Task: estimate the ML-r2SCAN+rVV10 result for CsCeCuSe3 (Cmcm).
Answer: phonon free energy Fph(200 K) -12.1 meV atom⁻¹

Task: estimate the ML-r2SCAN meta-GGA result for SrLiYS3 (P21/m).
Answer: phonon free energy Fph(200 K) 20.7 meV atom⁻¹

Q: What does ML-r2SCAN meta-GGA give for La3Cu2Si3 (Cmcm)?
A: The phonon free energy Fph(200 K) is 3.9 meV atom⁻¹.

Q: What does ML-r2SCAN meta-GGA give for RbBaPO4 (Pnma)?
A: The phonon free energy Fph(200 K) is 53.3 meV atom⁻¹.